Surrogate-model predictions

Pnnm InS(100) on I4/mmm Sr3Ti2O7(001) was studied in surrogate r2SCAN+rVV10, where its work of separation per unit area equals 0.41 J/m2. Within surrogate r2SCAN+rVV10, the VTc(111) (Pm-3m)/SrPd5(10-10) (P6/mmm) interface is found to have a work of separation per unit area of 4.46 J/m2. Within surrogate r2SCAN+rVV10, the CoSn2(110) (I4/mcm)/V3S(101) (I-42m) interface is found to have a work of separation per unit area of 2.81 J/m2. the CuAu3(110) (Pm-3m)/AlInP2(112) (P-4m2) [zincblende (110)] interface was studied in surrogate r2SCAN+rVV10 (remark: this method failed a lab check: work of separation), where its work of separation per unit area equals 1.9 J/m2. Within surrogate r2SCAN+rVV10, the Na2Te(111) (Fm-3m)/SnF3(100) (Fm-3m) interface is found to have a work of separation per unit area of 0.46 J/m2. Within surrogate r2SCAN+rVV10, K(110)/C54-structured TiSi2(001) (remark: this method has passed no lab check, and failed one on pairs that react) is found to have an interface separation energy of 0.79 J/m2. Within surrogate r2SCAN+rVV10, the HfRu(110) (Pm-3m)/Ra(110) (Im-3m) interface is found to have a work of separation per unit area of 1.83 J/m2. Within surrogate r2SCAN+rVV10, the ThIr5(0001) (P6/mmm)/Cu3Au(100) (Pm-3m) interface is found to have a work of separation per unit area of 4.53 J/m2. Within surrogate r2SCAN+rVV10, Rh(111)/corundum-structured Al2O3(11−20) (remark: this method failed a lab check: a work of adhesion's change between two substrates) is found to have an interface separation energy of 1.68 J/m2. Within surrogate r2SCAN+rVV10, R-3 ZnSnF6(01-12) on P2/c YTaO4(001) is found to have a work of separation per unit area of 1.18 J/m2. Within surrogate r2SCAN+rVV10, the MgAg(100) (Pm-3m)/Zr2Si(001) (I4/mcm) interface is found to have a work of separation per unit area of 2.75 J/m2. Within surrogate r2SCAN+rVV10, Fm-3m ZrB12(111) on P-62m TaN(10-10) is found to have a work of separation per unit area of 5.08 J/m2. Within surrogate r2SCAN+rVV10, Ba(110)/ZnAl2O4(001) (remark: this method failed a lab check: a work of adhesion's change between two substrates) is found to have an interface separation energy of 1.46 J/m2. the Ge(111) (Fd-3m)/InS(010) (Pnnm) interface was studied in surrogate r2SCAN+rVV10, where its work of separation per unit area equals 1.36 J/m2. Within surrogate r2SCAN+rVV10, the AuZn(111) (Pm-3m)/Ag4SiO4(101) (P42/n) interface (remark: this method failed a lab check: work of separation) is found to have a work of separation per unit area of 2.11 J/m2. the PaN(111) (Fm-3m)/Pt3Si(110) (C2/m) interface was studied in surrogate r2SCAN+rVV10, where its work of separation per unit area equals 5.03 J/m2.